Predictions of a model fitted to DFT for possibly hypothetical materials (not simulated directly).

Ga0.375Al0.625N/In0.3125Al0.625Ga0.0625N heterostructure grown on ZnO(10−10) | ML-HSE06 + SOC (remark: this method failed a lab check) | conduction band lineup (In0.3125Al0.625Ga0.0625N measured from Al0.625Ga0.375N): -0.79 eV
In2SiS (space group R-3m) | ML-HSE | predicted bandgap energy: 0.20 eV
Al–Si–La–O glass (24.3 at.% Al, 9.9 at.% Si, 3.8 at.% La and 62 at.% O) | ML-r²SCAN (remark: a learned potential made the glass) | predicted E_g (with band tails): 4.25 eV
Mg2ZrPd12Pt3W2 (space group Pca21, #29) | ML-r²SCAN | intraband plasma frequency: 3.00 eV